Estimated by a model fitted to DFT

{"formula": "W₅Si₃(100) on top of HfC(100)", "xc": "ML-predicted r²SCAN+rVV10", "interfacial work of separation [J/m2]": 2}
{"formula": "NaBr(110) on top of IrAs₃(110)", "xc": "ML-predicted r²SCAN+rVV10", "interfacial work of separation [J/m2]": 0.7}
{"formula": "SrAg₅(0001) on top of BaNb₄O₆(001)", "xc": "ML-predicted r²SCAN+rVV10", "interfacial work of separation [J/m2]": 1.3}
{"formula": "Ba₃SnO(100) on top of NiSb(10-10)", "xc": "ML-predicted r²SCAN+rVV10", "interfacial work of separation [J/m2]": 1.5}
{"formula": "TiAl(110) on top of SrHfO₃(010)", "xc": "ML-predicted r²SCAN+rVV10", "remark": "this method failed a lab check: work of separation", "interfacial work of separation [J/m2]": 1.8}
{"formula": "Ta₃AlC₂(0001) on top of LaGaO₃(100)", "xc": "ML-predicted r²SCAN+rVV10", "remark": "this method failed a lab check: work of separation", "interfacial work of separation [J/m2]": 2.5}
{"formula": "Re(0001) deposited on Al₂SiO₅(101) (andalusite type)", "xc": "ML-predicted r²SCAN+rVV10", "remark": "this method failed a lab check: a work of adhesion's change between two substrates", "interfacial work of separation [J/m2]": 1}
{"formula": "C2/m TaTe2(20-1) on P4/mbm Nb3Si2(110)", "xc": "ML-predicted r²SCAN+rVV10", "interfacial work of separation [J/m2]": 1.8}
{"formula": "TiC(100) on top of ScAuSn(100)", "xc": "ML-predicted r²SCAN+rVV10", "remark": "this method failed a lab check: work of separation", "interfacial work of separation [J/m2]": 1.4}
{"formula": "F-43m GaP(100) on P4/nmm NdSF(001)", "xc": "ML-predicted r²SCAN+rVV10", "interfacial work of separation [J/m2]": 1}
{"formula": "Nb(100) on top of CaP(10-10)", "xc": "ML-predicted r²SCAN+rVV10", "remark": "this method failed a lab check: work of separation", "interfacial work of separation [J/m2]": 2.4}
{"formula": "WTe₂(001) on top of In(101)", "xc": "ML-predicted r²SCAN+rVV10", "interfacial work of separation [J/m2]": 0.4}
{"formula": "RuAl(110) on top of Ti(10-11)", "xc": "ML-predicted r²SCAN+rVV10", "interfacial work of separation [J/m2]": 5}
{"formula": "P42/mnm SnO2(110) on Fm-3m KBr(100)", "xc": "ML-predicted r²SCAN+rVV10", "interfacial work of separation [J/m2]": 0.5}
{"formula": "Tl(0001) deposited on BeO(11−20) (wurtzite type)", "xc": "ML-predicted r²SCAN+rVV10", "remark": "this method failed a lab check: a work of adhesion's change between two substrates", "interfacial work of separation [J/m2]": 0.4}
{"formula": "NbGa₃(001) on top of Y₂C(0001)", "xc": "ML-predicted r²SCAN+rVV10", "interfacial work of separation [J/m2]": 2.8}
{"formula": "LaCu₂(10-11) on top of Pd₄S(100)", "xc": "ML-predicted r²SCAN+rVV10", "interfacial work of separation [J/m2]": 3.3}
{"formula": "Nb₃Sn(111) on top of Ge₂Sb₂Te₅(0001)", "xc": "ML-predicted r²SCAN+rVV10", "remark": "this method failed a lab check: work of separation", "interfacial work of separation [J/m2]": 2.3}
{"formula": "ZrB₂(10-11) on top of TlBr(110)", "xc": "ML-predicted r²SCAN+rVV10", "remark": "this method failed a lab check: work of separation", "interfacial work of separation [J/m2]": 1}
{"formula": "HgF₂(111) on top of Mg₂GeO₄(110)", "xc": "ML-predicted r²SCAN+rVV10", "interfacial work of separation [J/m2]": 2.5}
{"formula": "NiAs(10-10) on top of CaTi₂O₄(001)", "xc": "ML-predicted r²SCAN+rVV10", "interfacial work of separation [J/m2]": 1.8}
{"formula": "P21/m MoTe2(001) on P6/mmm Li3N(10-10)", "xc": "ML-predicted r²SCAN+rVV10", "remark": "this method failed a lab check: work of separation", "interfacial work of separation [J/m2]": 0.5}
{"formula": "TiAl(101) on top of Y₂BiO₂(101)", "xc": "ML-predicted r²SCAN+rVV10", "interfacial work of separation [J/m2]": 1.6}
{"formula": "Au(111) on top of Ag₂SiO₃(011)", "xc": "ML-predicted r²SCAN+rVV10", "remark": "this method failed a lab check: work of separation", "interfacial work of separation [J/m2]": 1.4}